# ML estimates for real and hypothetical materials (not simulated directly)

formula & space group & system & functional & remark & result \\
\hline
ZnBe$_3$Se$_4$ & P$\bar{4}$3m, no. 215 & point defect Pb$_\text{Se}$ & an ML model of the study of a defect (r2SCAN, against HSE06's band edges, with one trapped carrier's self-interaction removed) & further charges may be stable & E$_f$(defect) at E$_F$ = (E$_V$ + E$_C$)/2 for the most favorable chemical potentials 3.5 eV \\
Na$_5$CaTaP$_4$ & Cc, no. 9 & point defect Ta$_\text{i}$, growth conditions giving the lowest defect formation energy & ML-r2SCAN with HSE06 band edges & further charges may be stable & energy of defect formation with the Fermi level at the gap centre 3.5 eV \\
Bi$_6$ZnO$_7$(PO$_4$)$_2$ & C2, no. 5 & point defect Li$_\text{Zn}$, growth conditions giving the lowest defect formation energy & ML-r2SCAN with HSE06 band edges & further charges may be stable & energy of defect formation with the Fermi level at the gap centre 0.1 eV \\
SrPbSeIF & P4/nmm, no. 129 & point defect Co$_\text{i}$ & an ML model of the study of a defect (r2SCAN, against HSE06's band edges) & further charges may be stable & E$_f$(defect) at E$_F$ = (E$_V$ + E$_C$)/2 for the most favorable chemical potentials 1.8 eV \\
double perovskite Ba$_2$ZnMoO$_6$ & - & point defect Zr$_\text{Zn}$, growth conditions giving the lowest defect formation energy & ML-r2SCAN with HSE06 band edges & further charges may be stable & energy of defect formation with the Fermi level at the gap centre -2.2 eV \\
Ag4SiSe4 & I-4 & Se on Ag's site, in the growth that favours it most & ML-r2SCAN+rVV10 with HSE06 band edges & further charges may be stable & energy of defect formation with the Fermi level at the gap centre 1.2 eV \\
SrIn2S4 & Cccm & interstitial Sr, in the growth that favours it most & ML-r2SCAN+rVV10 with HSE06 band edges & further charges may be stable & energy of defect formation with the Fermi level at the gap centre 0.9 eV \\
CaGeSeO$_6$ & P$\bar{3}$1c, no. 163 & point defect N$_\text{O}$ & an ML model of the study of a defect (r2SCAN, against HSE06's band edges, with one trapped carrier's self-interaction removed) & further charges may be stable & E$_f$(defect) at E$_F$ = (E$_V$ + E$_C$)/2 for the most favorable chemical potentials 4.8 eV \\
Cu$_2$WO$_4$ & Fddd, no. 70 & point defect F$_\text{O}$, growth conditions giving the lowest defect formation energy & ML-r2SCAN with HSE06 band edges & further charges may be stable & energy of defect formation with the Fermi level at the gap centre 1.8 eV \\
KFeSe$_2$ & Cmc2$_1$, no. 36 & point defect H$_\text{i}$ & an ML model of the study of a defect (r2SCAN, against HSE06's band edges) & further charges may be stable & E$_f$(defect) at E$_F$ = (E$_V$ + E$_C$)/2 for the most favorable chemical potentials 1.5 eV \\
CuAl3P2Se2 & P-4m2 & interstitial Cl, in the growth that favours it most & ML-r2SCAN with HSE06 band edges & further charges may be stable & energy of defect formation with the Fermi level at the gap centre 3.1 eV \\
sodium antimony disulfide & C2/c, no. 15 & point defect V$_\text{S}$, growth conditions giving the lowest defect formation energy & ML-r2SCAN with HSE06 band edges & further charges may be stable & energy of defect formation with the Fermi level at the gap centre 1.0 eV \\
aluminum phosphate & P$\bar{4}$2$_1$c, no. 114 & point defect N$_\text{i}$, growth conditions giving the lowest defect formation energy & ML-r2SCAN with HSE06 band edges & further charges may be stable & energy of defect formation with the Fermi level at the gap centre 5.2 eV \\
barium zirconate & Pm$\bar{3}$m, no. 221 & point defect Tm$_\text{Zr}$, growth conditions giving the lowest defect formation energy & ML-r2SCAN with HSE06 band edges & further charges may be stable & energy of defect formation with the Fermi level at the gap centre -0.4 eV \\
lead zirconate & Pbam, no. 55 & point defect In$_\text{Pb}$, growth conditions giving the lowest defect formation energy & ML-r2SCAN with HSE06 band edges & further charges may be stable & energy of defect formation with the Fermi level at the gap centre 0.9 eV \\
SnTe$_3$O$_8$ & Ia$\bar{3}$, no. 206 & point defect I$_\text{O}$, growth conditions giving the lowest defect formation energy & ML-r2SCAN with HSE06 band edges & further charges may be stable & energy of defect formation with the Fermi level at the gap centre 2.5 eV \\
Y$_4$GaN$_5$ & Cmc2$_1$, no. 36 & point defect Si$_\text{Y}$, growth conditions giving the lowest defect formation energy & ML-r2SCAN with HSE06 band edges & further charges may be stable & energy of defect formation with the Fermi level at the gap centre 1.5 eV \\
NdNbO4 & C2/c & Nb on O's site & an ML model of the study of a defect (r2SCAN, against HSE06's band edges) & further charges may be stable & E$_f$(defect) at E$_F$ = (E$_V$ + E$_C$)/2 for the most favorable chemical potentials 2.2 eV \\
Sr3SnSe4 & I-43m & Cl on Se's site & an ML model of the study of a defect (r2SCAN, against HSE06's band edges, with one trapped carrier's self-interaction removed) & further charges may be stable & E$_f$(defect) at E$_F$ = (E$_V$ + E$_C$)/2 for the most favorable chemical potentials 0.6 eV \\
SnTiF6 & R-3 & Ti vacancy, in the growth that favours it most & ML-r2SCAN with HSE06 band edges & further charges may be stable & energy of defect formation with the Fermi level at the gap centre 2.2 eV \\
BaCaSiO$_4$ & P3, no. 143 & point defect K$_\text{Ba}$ & an ML model of the study of a defect (r2SCAN, against HSE06's band edges) & further charges may be stable & E$_f$(defect) at E$_F$ = (E$_V$ + E$_C$)/2 for the most favorable chemical potentials -0.7 eV \\
ZnAu$_2$F$_8$ & P2$_1$/c, no. 14 & point defect Cu$_\text{i}$, growth conditions giving the lowest defect formation energy & ML-r2SCAN with HSE06 band edges & further charges may be stable & energy of defect formation with the Fermi level at the gap centre 1.3 eV \\
Ag$_3$AsTe$_2$S$_2$ & C2, no. 5 & point defect C$_\text{As}$, growth conditions giving the lowest defect formation energy & ML-r2SCAN+rVV10 with HSE06 band edges & further charges may be stable & energy of defect formation with the Fermi level at the gap centre 2.5 eV \\
ordered Mg$_{0.25}$Cd$_{0.75}$Te & Amm2, no. 38 & point defect Co$_\text{Mg}$, growth conditions giving the lowest defect formation energy & ML-r2SCAN+rVV10 with HSE06 band edges & further charges may be stable & energy of defect formation with the Fermi level at the gap centre 0.5 eV \\